Estimates for ideal, clean interfaces

{"compound": "tetragonal Ni2B(211)/cubic YbIn(110)", "method": "ML-estimated r2SCAN+rVV10", "work of separation [J m⁻²]": 3.1}
{"compound": "monoclinic TaS3(10-2)/orthorhombic TaNi3(100)", "method": "ML-estimated r2SCAN+rVV10", "work of separation [J m⁻²]": 2.1}
{"compound": "hexagonal Hf(0001)/cubic Rb2S(111)", "method": "ML-estimated r2SCAN+rVV10", "remark": "this method failed a lab check: work of separation", "work of separation [J m⁻²]": 0.7}
{"compound": "tetragonal WSi2(001)/rhombohedral Bi2GeTe4(0001)", "method": "ML-estimated r2SCAN+rVV10", "remark": "this method failed a lab check: work of separation", "work of separation [J m⁻²]": 0.6}
{"compound": "tetragonal Ba3SiO5(112)/orthorhombic BaNb2O6(010)", "method": "ML-estimated r2SCAN+rVV10", "work of separation [J m⁻²]": 0.7}
{"compound": "orthorhombic TiSi(210)/trigonal Ti6O(10-10)", "method": "ML-estimated r2SCAN+rVV10", "work of separation [J m⁻²]": 3.6}
{"compound": "rhombohedral Al2O3(0001)/cubic Li2Se(111)", "method": "ML-estimated r2SCAN+rVV10", "work of separation [J m⁻²]": 1.3}
{"compound": "orthorhombic Cu2HgSiSe4(010)/cubic CeO2(111)", "method": "ML-estimated r2SCAN+rVV10", "work of separation [J m⁻²]": 0.7}
{"compound": "tetragonal TiH2(101)/hexagonal Zr5Ge3(10-10)", "method": "ML-estimated r2SCAN+rVV10", "work of separation [J m⁻²]": 2.7}
{"compound": "Ca(111) on Mo2N(100) (anti-anatase structure)", "method": "ML-estimated r2SCAN+rVV10", "remark": "this method has passed no lab check, and failed one on pairs that react", "work of separation [J m⁻²]": 2.1}
{"compound": "tetragonal In(001)/tetragonal MoO2(100)", "method": "ML-estimated r2SCAN+rVV10", "work of separation [J m⁻²]": 0.7}
{"compound": "tetragonal Fe2B(101)/cubic CsPbBr3(110)", "method": "ML-estimated r2SCAN+rVV10", "remark": "this method failed a lab check: work of separation", "work of separation [J m⁻²]": 0.6}